Machine-learning estimates, not calculations

At the estimated HSE06 level, the O<sub>i</sub>-Li<sub>Al</sub> complex in corundum (Al<sub>2</sub>O<sub>3</sub>) shows a binding energy for Li<sub>Al</sub>′′ + O<sub>i</sub><sup>×</sup> → (Li<sub>Al</sub>-O<sub>i</sub>)′′ (positive means attraction) of 0.63 eV.